Read every value below as a machine-learned estimate of what the stated method would give, not as a calculation or measurement. Some random noise has been added.

We report the surrogate HSE06 defect binding energy (pair and separate parts all uncharged, positive means bound) for substitutional Ge on the W site directly beside Al substituting for W in WS2 (P63/mmc) as 1.02 eV.
Note on a complex of Si substituting for Ge and an extra Zr atom between lattice sites at nearest-neighbour separation in quartz-type GeO2: binding energy (cost of moving the two defects far apart, all species neutral) with surrogate HSE06 is about 1.1 eV.
Surrogate HSE06 | a single Na interstitial and In substituting for Be on neighbouring sites in wurtzite BeO | pair binding energy (energy of the isolated neutral defects minus that of the neutral pair) | 0.9 eV
Property: neutral complex binding energy; system: P occupying one O site adjacent to As at a site normally held by O in θ-Al2O3; surrogate HSE06 value: 0.83 eV.
For the S-on-O substitution adjacent to an interstitial Cl atom in rutile GeO2 (remark: all defects neutral), the surrogate HSE06 pairwise binding energy is 0.51 eV.
The surrogate HSE06 number for the defect-defect binding energy of monolayer MoTe2 with the Li adatom sitting right next to one O atom in place of a host Mo atom (remark: all defects neutral) is 1.8 eV.
At the surrogate HSE06 level, the binding energy (drop in energy from two distant neutral defects to one neutral pair) for a defect pair in wurtzite GaN with the Ru_i defect next to a single Bi atom replacing N is 1.73 eV.
As for a single Br atom replacing N and Sb occupying one B site on neighbouring sites in bulk hexagonal BN, the pairing energy (isolated neutral defects minus neutral pair, positive if bound) with surrogate HSE06 comes out at 4.1 eV.
Question: For the Au_i defect as a nearest neighbour of Au at an interstitial site in Ga2O3, what is the binding energy (energy released when two neutral defects form a neutral pair) in surrogate HSE06? Answer: about 0.25 eV.
Property: binding energy (separated minus paired, all defects neutral); system: wurtzite ZnO containing an interstitial Mo atom and Pt substituting for Zn as nearest neighbours; surrogate HSE06 value: 4.16 eV.
Result for a single Ni interstitial and C at an interstitial site side by side in wurtzite GaN (remark: all defects neutral), surrogate HSE06 level, pair binding energy: 3.2 eV.
As for a pair of adjacent defects in ZnSe comprising the Sb-on-Se substitution and substitutional Cl on the Se site, the neutral-pair binding energy (positive when the pair is more stable than its separate neutral parts) with surrogate HSE06 comes out at 2.3 eV.
Density functional theory with surrogate HSE06 puts the association energy (energy released on pairing, with all species neutral) for a vacant F site adjacent to a single As atom replacing Ca in CaF2 at about 0.0 eV.
Surrogate HSE06 binding energy for the first-neighbour pair formed by P at a site normally held by O and an interstitial Co atom in GeO2 (P42/mnm) (remark: all defects neutral): about 2.8 eV.
Modelling the S interstitial immediately neighbouring the P-on-Sb substitution in zinc-blende GaSb with surrogate HSE06, one finds that the binding energy (separated minus paired, all defects neutral) is about 1.1 eV.
